Approximate values: calculated results with some random noise added.

Next is an ilmenite-type CaSnO₃ (10-14)/cubic La₂O₃ (110) stack, where approximate r²SCAN+rVV10 puts the W_sep at about 1.4 J m-2.
Modelling a cubic ErSb (100)/tetragonal Zr₃GeO₈ (001) stack (remark: this method failed a lab check: work of separation) with approximate r²SCAN+rVV10, one finds that the W_sep is about 0.75 J m-2.
Checked the approximate r²SCAN+rVV10 W_sep for F-43m ZrCoBi(100) on Pbam PbZrO3(001) and got about 1.8 J m-2.
The entry for a fluorite-type PtIn₂ (111)/GaSe (0001) (P6₃/mmc) stack (remark: this method failed a lab check: work of separation) records the approximate r²SCAN+rVV10 W_sep as 0.29 J m-2.
The approximate r²SCAN+rVV10 W_sep for a pyrochlore La₂Zr₂O₇ (110)/cubic PbS (110) stack is about 0.03 J m-2.
With the approximate r²SCAN+rVV10 functional, the W_sep for the interface between Cr (110) and Sr-terminated SrZrO₃ (010) (orthorhombic perovskite type) (remark: this method failed a lab check: a work of adhesion's change between two substrates) works out to about 0.87 J m-2.
Going by approximate r²SCAN+rVV10, the W_sep for a trigonal PtS₂ (0001)/perovskite SrBiO₃ (011) stack should be 0.4 J m-2.
The short answer is that the approximate r²SCAN+rVV10 W_sep for an AlB2-type YSi₂ (10-11)/trigonal Ge₂Sb₂Te₅ (0001) stack (remark: this method failed a lab check: work of separation) is 0.35 J m-2.
Checked the approximate r²SCAN+rVV10 W_sep for a rhombohedral BaTiO₃ (11-20)/orthorhombic ThS₂ (011) stack and got 1.51 J m-2.
Our approximate r²SCAN+rVV10 estimate of the W_sep for a tetragonal InGaAs₂ (001) [zincblende (100)]/cubic NaBr (100) stack is 0.6 J m-2.
Modelling Pm-3m TiRu(110) on I-42d CuAlTe2(110) (remark: this method failed a lab check: work of separation) with approximate r²SCAN+rVV10, one finds that the W_sep is about 2.4 J m-2.
Method: approximate r²SCAN+rVV10; property: W_sep; structure: a cubic Ag₂O (100)/orthorhombic Ag₃PS₄ (100) stack; value: 1.62 J m-2.
In the approximate r²SCAN+rVV10 description of Pm-3m RuAl(100) on Pm-3m ScPt3(100), the W_sep is about 4.44 J m-2.
What does approximate r²SCAN+rVV10 give for the W_sep of a cubic InAs (110)/monoclinic As₂Se₃ (010) stack? 0.08 J m-2.
System: Pa-3 MgTe2(100) on Fm-3m CdO(100); functional: approximate r²SCAN+rVV10; W_sep: about 0.81 J m-2.
Approximate r²SCAN+rVV10 predicts the W_sep for an orthorhombic Ti₆Ge₅ (011)/rhombohedral KTbS₂ (10-14) stack (remark: this method failed a lab check: work of separation) to be 1.21 J m-2.
The short answer is that the approximate r²SCAN+rVV10 W_sep for R3m BaTiO3(11-20) on P-4m2 InGaSb2(100) [zincblende (110)] is 0.6 J m-2.
For I4/mmm In(101) on P3121 BaZnO2(10-10) (remark: this method failed a lab check: work of separation), the W_sep at the approximate r²SCAN+rVV10 level of theory is 1.00 J m-2.
